Estimates, from a fitted model

For each compound: ML-estimated band gap [eV]; ML-estimated coefficient of thermal conductivity [W/(m K)]
SrFeSeO (space group Pnma) = 1.6 2.58
K2CrH2Cl5O = 2.9 0.77
CaMg0.85Ni0.15Ru2O6 = 0.31 3.43
K2LiAlCl6 = 7.3 0.99
K4Ca3C3O9F4 = 6.8 1.79
TbBi2O4F = 2.6 1.52
AgInSSe = 1.6 0.83
BaY2S4 = 3.0 1.89
CsSc2Ag3Te5 = 0.8 0.53
SrPHO4 = 7.6 1.81
TlLaMo2O6 = 0.8 4.03
Cs2Rb9Zn3Au2F23 = 3.4 0.85
Li2Zr0.1CoS8Sn2.9 = 1.3 1.07
Sb0.4Ru0.6I3 = 1.2 0.58
Ag4PbSe3 = 0.61 0.258
Ba1.92Ca0.08ScTaO6 = 4.4 4.37
nickel dioxide = 1.0 61
PrIn5IO11 = 3.4 1.79
Cu(KO)2 (space group P-3m1) = 1.7 2.51
Tl0.9K0.1Cu2SbSe4 = 0.9 1.08
KO9Sc5Sr = 5.1 3.07
Sr0.1Zn0.9O = 3.2 6.5
tetragonal Ag1.7CaCu0.3Se4Sn (space group I-4) = 1.4 0.422
orthorhombic RbCe2Ag3Te5 (space group Cmcm) = 1.1 0.60
ZnS0.88Te0.12 = 3.1 5.7
cubic K0.5Cs0.5Cl (space group Fm-3m) = 8.2 1.51
RbP(SO4)2 = 7.4 1.80
K2La2Sb2Se9 = 1.5 0.74
Ba2NiCl2O2 = 2.8 1.93
Er2TlH18N6Cl7 = 4.3 1.04
NaGaS2 = 3.6 3.50
ReTe0.04S0.96Se = 1.3 10.7